amorphous La74Al17Si9 oxide by ML-r2SCAN (remark: a learned potential made the glass) -> form. energy -3.4 eV per atom
KCl (potassium chloride) [No. 174] by ML-r2SCAN, without spin-orbit coupling, over all directions -> electron band mass 0.4 mₑ
Fe53Co19Ti10B18 amorphous alloy (at.%) by ML-r2SCAN (remark: a learned potential made the glass) -> density 7.2 g/cm³
a-NLuO4/GaSb stack by ML-r2SCAN with hybrid band edges (remark: a learned potential made the glass; this method failed a lab check) -> conduction band offset (CBO, barrier for electrons) 1.9 eV
La2AlRh3Hf4 [No. 156] by ML-r2SCAN -> ωp 2.8 eV
amorphous Ge17Si15Ga8Se60 by ML-r2SCAN+D3 (remark: a learned potential made the glass) -> form. energy -0.3 eV per atom
Ca12Al3Ga15CoBi6 [Amm2] by ML-r2SCAN -> ωp 2.5 eV
CaS(100) (Fm-3m) on Cu2CdGeS4(010) (Pmn2_1) by ML-r2SCAN+rVV10 with HSE06 band edges -> VBO (CaS − Cu2CdGeS4) -0.4 eV
PtTiO3 [No. 11] by ML-HSE06 -> electronic part of the relative permittivity (εel) 5.9
Fm-3m PrH2(110) on R-3m NaScO2(10-14) by ML-r2SCAN+rVV10 (remark: this method failed a lab check) -> separation work 0.8 J m⁻²
a-BeHfO3/4H-SiC stack by ML-r2SCAN with hybrid band edges (remark: a learned potential made the glass; this method failed a lab check) -> conduction band offset (CBO, barrier for electrons) 1.2 eV
junction between Al0.8125In0.1875Sb and Al0.1875In0.8125As, strained to InP0.25Sb0.75 (001) by ML-HSE06+SOC (remark: this method failed a lab check) -> VBO (In0.1875Al0.8125Sb − In0.8125Al0.1875As) 0.1 eV
a-HfO2–Al2O3–GeO2–Y2O3 (50.9 mol% HfO2, 15.2 mol% Al2O3, 27.9 mol% GeO2, 6.1 mol% Y2O3) by ML-r2SCAN with HSE06's shift (remark: a learned potential made the glass; this method failed a lab check) -> predicted Eg (Tauc) 5.4 eV
BaAgPt2 [P63/mmc], neutral Ag vacancy, Ag-rich by ML-r2SCAN -> E_form 0.6 eV
monolayer h-BN on TaS2 by ML-r2SCAN+rVV10 -> rigid work of separation 0.3 J m⁻²
TiMnSb4Se7S2 [No. 12], carriers: holes by ML-HSE06 with spin-orbit coupling where it matters, averaged at 300 K, over all directions -> average hole effective mass (HSE06) 0.9 mₑ